ML-r²SCAN predicts that amorphous Al54Si46 oxynitride with 25% N (remark: a learned potential made the glass) has a DC dielectric constant of 7.42. an ML model of a learned potential gives Si60Te27Se13 glass a dens. of 3.74 g/cm^3. ML-r²SCAN predicts that Pb3Sr2O8 in P63mc, no. 186 has a lattice contribution to the thermal conductivity at 300 K (directional average, single isotope per element, r2SCAN + BTE) of 3.07 W/(m K). ML-r²SCAN predicts that an amorphous SiO2–HfO2 dielectric stack incorporating a layer of Ti–Tb–O with cation fractions of 75% Ti and 25% Tb (remark: a learned potential made the glass; this method failed a lab check; the HfO2 is largely crystalline) has a Vth change of -0.130 V. ML-r2SCAN, quasi-harmonic to first order predicts that manganese chromite in Fd-3m, no. 227 has a mean linear thermal expansion coefficient at 300 K from r2SCAN of 4.8 ppm/K. ML-r2SCAN+rVV10 predicts that C10H12ISb3O6S in P21/m has a hole mass of 2.93 m₀. ML-r2SCAN+rVV10 gives Ti2GeC (10-10) in P63/mmc, no. 194 a surface formation energy of 2.03 J/m^2. ML-r2SCAN with HSE06 band edges predicts that Pm_Ba in Sn3Ba4O10 in I4/mmm, no. 139 (remark: further charges may be stable; 4f levels left out) has an ε(+1/0) − E_v of 3.13 eV. ML-r2SCAN+rVV10 predicts that Y (0001) in contact with LaOCl (001) (remark: this method failed a lab check) has a work of separation of 0.79 J/m^2. ML-r²SCAN gives largely disordered Tl3Y on top of ZrO2 (remark: a learned potential made the glass) an unrelaxed W_ad of 2.03 J/m^2. ML-r²SCAN predicts that HAuS4 in P2/c, no. 13 has a B_0 of 15.6 GPa. ML-HSE06 + SOC gives an Al0.6875Ga0.3125As0.4375P0.5625/In0.4375Ga0.5625As0.3125P0.6875 heterostructure, pseudomorphic on GaAs(001) (remark: this method failed a lab check) a CBO (In0.4375Ga0.5625As0.3125P0.6875 − Al0.6875Ga0.3125As0.4375P0.5625) of 0.01 eV. ML-r²SCAN predicts that GaMg2AgO4 in I-42m, no. 121 (T = 300 K) has an isotopically pure lattice thermal conductivity of 6.2 W/(m K). ML-r2SCAN+rVV10 with HSE06 band edges predicts that Au(111) on MgF2(100) (rutile structure) has a Schottky barrier height for electrons of 3.25 eV. ML-r²SCAN predicts that Y18As8P5Se4S (02-21) in P3, no. 143 has a surface formation energy of 0.82 J/m^2. ML-r2SCAN+D3 gives Ga19Ge30As6S45 glass (remark: a learned potential made the glass) a predicted band gap excluding tail states of 1.68 eV. ML-PBEsol + SOC predicts that Ni3P in P-6m2 has an electrical resistivity at 300 K of 16.6 μΩ·cm. ML-r2SCAN, from the Fermi surface gives GeRh4Sb12 in Im-3, no. 204 a mean plasma frequency of 2.47 eV. ML-r2SCAN with HSE06 band edges gives the VNi2Ga/InGaP2 (001) contact (remark: this method failed a lab check) a Schottky barrier height for electrons of 0.69 eV. ML-r²SCAN gives Au3TaTe4 in P-43m an optical dielectric constant calculated with r2SCAN of 9.4. ML-r²SCAN gives V4Li2RbKO12 (10-14) in R32, no. 155 a VBM depth below vacuum of 6.85 eV. ML-r2SCAN+rVV10 gives (ZnO)0.57(SiO2)0.34(ZrO2)0.09 glass (remark: a learned potential made the glass) a formation energy per atom of -2.38 eV atom⁻¹. ML-r2SCAN+rVV10 predicts that the (10-2) surface of Au(AsF6)2 in P-1 has a surface formation energy of 0.16 J/m^2. ML-r²SCAN gives the vanadium–niobium anti-site defect pair in Nb4VS8 in P63/mmc, no. 194 (charge: 0) an energy required to interchange two atoms on nearby lattice sites of 0.99 eV. ML-r²SCAN gives the zinc–phosphorus anti-site defect pair in PtZnP in F-43m, no. 216 (charge: 0) an energy required to interchange two atoms on nearby lattice sites of 0.84 eV. ML-r²SCAN predicts that Cr3Re on amorphous HfO2 (remark: a learned potential made the glass; this method failed a lab check) has an effective gate work function φ_m,eff of 3.96 eV. ML-r2SCAN+rVV10 predicts that Si0.7Ba0.3O1.504N0.131 glass (remark: a learned potential made the glass) has a dens. of 3.55 g/cm^3. ML-HSE06 + SOC predicts that an InGaP (In fraction 0.5)/SiGe (Ge fraction 0.96875) heterostructure, pseudomorphic on Si0.6875Ge0.3125(001) (remark: this method failed a lab check) has a VBO (In0.5Ga0.5P − Si0.03125Ge0.96875) of -0.97 eV. ML-r²SCAN gives (MgO)0.56(SiO2)0.44 glass (remark: a learned potential made the glass) a formation energy per atom of -2.93 eV atom⁻¹. ML-r²SCAN predicts that NiZrGe in P-6m2, no. 187 has an enthalpy of formation of -0.80 eV atom⁻¹. ML-r²SCAN gives PbY3N in Cmcm, no. 63 an enthalpy of formation of -1.12 eV atom⁻¹. ML-GGA-PBEsol predicts that Ni5Cu5Ga8 in P-3m1, no. 164 has an electrical resistivity at 300 K of 8.8 μΩ·cm.